formula, space group, method, elastic shear modulus [GPa]
Bi2Pb3Te6, No. 151, ML-r²SCAN, 18.1
TiCrCuO4, No. 2, ML-r2SCAN+U, 53